Predictions of a model fitted to DFT for real and hypothetical materials

[ML-r²SCAN] Ni3Si2Y (No. 164): λ_dip (reflectance) = 422 nm
[ML-r²SCAN] PrPd2Si2 (I4/mmm): λ_dip (reflectance) = 436 nm
[ML-r²SCAN] Ni2Pt5Rh4Sn2 (No. 139): λ_dip (reflectance) = 519 nm
[ML-r²SCAN] Sr4Hf3Mn3Ag2Sn8 (P-4m2): λ_dip (reflectance) = 507 nm
[ML-r²SCAN] Ca2PtRh3Sb4 (No. 115): λ_dip (reflectance) = 439 nm
[ML-r²SCAN] ScAgZn10 (R3m): λ_dip (reflectance) = 596 nm
[ML-r²SCAN] Ba3Ni2Zn7 (No. 139): λ_dip (reflectance) = 579 nm
[ML-r²SCAN+rVV10] MgAlB4 (P6/mmm): λ_dip (reflectance) = 461 nm
[ML-r²SCAN] RuV (No. 139): λ_dip (reflectance) = 594 nm
[ML-r²SCAN] YPt2GaAl (P4/nmm): λ_dip (reflectance) = 417 nm
[ML-r²SCAN] Ca3Ga2Ge2 (No. 12): λ_dip (reflectance) = 561 nm
[ML-r²SCAN] MnMoN2 (P63/mmc): λ_dip (reflectance) = 581 nm
[ML-r²SCAN] Al6B2OSb (No. 6): λ_dip (reflectance) = 546 nm
[ML-r²SCAN] Zr3Co2RhGa3 (P-62m): λ_dip (reflectance) = 653 nm
[ML-r²SCAN] Ga3Sr (No. 194): λ_dip (reflectance) = 484 nm
[ML-r²SCAN] C2Nb4SnY (No. 187): λ_dip (reflectance) = 471 nm
[ML-r²SCAN] In2MgSr (No. 123): λ_dip (reflectance) = 478 nm
[ML-r²SCAN] Ag4Ba3InSr2 (No. 115): λ_dip (reflectance) = 456 nm
[ML-r²SCAN] Sr3La4ScInPt12 (I-4): λ_dip (reflectance) = 556 nm
[ML-r²SCAN+rVV10] Ba2CuGa (No. 71): λ_dip (reflectance) = 437 nm
[ML-r²SCAN] Zn4As2Si (Fd-3m): λ_dip (reflectance) = 508 nm
[ML-r²SCAN] PSc4SiTe2 (No. 10): λ_dip (reflectance) = 478 nm
[ML-r²SCAN] Ga4Hf3Mg (No. 166): λ_dip (reflectance) = 534 nm
[ML-r²SCAN] Al7Ba2Ge (No. 115): λ_dip (reflectance) = 585 nm
[ML-r²SCAN] BaInLaPt (No. 160): λ_dip (reflectance) = 440 nm
[ML-r²SCAN] Y8CGe3Se4 (R-3m): λ_dip (reflectance) = 495 nm
[ML-r²SCAN] ordered In0.4Al0.6B2 (No. 71): λ_dip (reflectance) = 477 nm
[ML-r²SCAN] CoGeSi2Sr2 (No. 69): λ_dip (reflectance) = 493 nm
[ML-r²SCAN] Au4Pd16Si3V9 (No. 149): λ_dip (reflectance) = 533 nm
[ML-r²SCAN] Ba2CaZr2Zn2Cr (I-4m2): λ_dip (reflectance) = 496 nm
[ML-r²SCAN+rVV10] BaCu8PdSi4Sn2 (No. 194): λ_dip (reflectance) = 542 nm
[ML-r²SCAN+rVV10] La3PTe2 (No. 164): λ_dip (reflectance) = 718 nm